- Sr0.5Pb0.5TiO3/SrTiO3 interface, strained to Ba0.5Sr0.5Sn0.25Ge0.75O3 (001): an ML model of a dielectric-dependent hybrid + spin-orbit coupling (remark: this method failed a lab check) VBO (Sr0.5Pb0.5TiO3 relative to SrTiO3) 0.84 eV
- MnAsS3(40-1) surface [No. 12]: ML-r²SCAN+rVV10 surface energy σ 0.34 J/m²
- silver nickel oxide Ag2NiO3 [No. 129]: ML-DFT-HSE06 estimated band gap 0.00 eV
- amorphous Te37Ta30Si27Al6 oxide: ML-r²SCAN with HSE06's shift (remark: a learned potential made the glass; this method failed a lab check) estimated E_Tauc 4.14 eV
- B(SeO3)F [No. 14]: ML-DFT-r2SCAN static dielectric constant 5.63
- Ti2Cu3 on top of ZnSe(001): ML-DFT-r2SCAN interface energy E_int -0.10 J/m²
- In0.9375Al0.0625As0.9375Sb0.0625/AlInSb (68.75% Al) interface, strained to GaSb (001): ML-HSE06 + spin-orbit coupling (remark: this method failed a lab check) CBO (Al0.6875In0.3125Sb relative to In0.9375Al0.0625As0.9375Sb0.0625) 1.32 eV
- WS2 monolayer on a Cd(10-10) electrode: ML-r²SCAN+rVV10 with HSE06 band edges (remark: this method failed a lab check) E_c − E_F at the interface 0.49 eV
- gallium tantalum nitride GaTa3N2 [No. 6], (13-1) surface: an ML model of the study of adsorption in HSE06+D4 (starting from r²SCAN's structures) H adsorption energy (HSE06+D4) -1.11 eV
- PdSeO3 [No. 11], Cl_O center: ML-DFT-HSE06 (remark: further charges may be stable) (0/−) defect level above the top of the valence band 1.92 eV
- rubidium gallium phosphide Rb3GaP2 [No. 15], (110) surface, from the bulk band edges: ML-DFT-HSE06 ionisation energy 2.36 eV
- Ta18Fe12RePd2 intermetallic [No. 150], (10-10) surface: ML-DFT-PBEsol surface energy σ 2.94 J/m²
- film of Pt3Sn(111) on NiGe(210): ML-r²SCAN+rVV10 (remark: this method failed a lab check) work of separation W_sep 2.63 J/m²
- lanthanum yttrium oxide La3YO6 [No. 148], Mg_Y center: ML-r²SCAN with HSE06 band edges (remark: further charges may be stable) (0/−) defect level above the top of the valence band 1.10 eV
- Y4SiBr6 [No. 55]: ML-r²SCAN+rVV10 plasma frequency 1.88 eV
- BL VGaSe4: ML-r²SCAN+rVV10 (remark: this method failed a lab check) ideal work of separation 0.298 J/m²
- ZnHPTiO6 [No. 4]: ML-r²SCAN+D4 shear modulus μ 46.5 GPa
- Y3Ni4 intermetallic [No. 148]: ML-DFT-r2SCAN plasma frequency 2.40 eV
- Zn0.375Cd0.625Se/GaP on GaAs0.1875P0.8125(110): ML-HSE06 + spin-orbit coupling (remark: this method failed a lab check) CBO (GaP relative to Zn0.375Cd0.625Se) 0.81 eV
- AlGaP (25% Al)/Al0.375Ga0.625As0.9375P0.0625 interface, strained to AlP0.8125Sb0.1875 (001): ML-HSE06 + spin-orbit coupling (remark: this method failed a lab check) CBO (Al0.375Ga0.625As0.9375P0.0625 relative to Al0.25Ga0.75P) 0.33 eV
- film of Os(0001) on CaTiO3(100): ML-r²SCAN+rVV10 with HSE06 band edges E_c − E_F at the interface 0.33 eV
- radium silver scandium oxide Ra2AgScO4 [No. 2]: ML-DFT-r2SCAN ε_elec from r2SCAN 4.35
- magnesium beryllium sulfide MgBeS2 [No. 63], (100) surface, from the bulk band edges: ML-r²SCAN+rVV10 ionisation energy 6.40 eV
- Fm-3m NiSi2(110)/P4/nmm ThOS(001) interface: ML-r²SCAN+rVV10 with HSE06 band edges (remark: this method failed a lab check) E_c − E_F at the interface -0.21 eV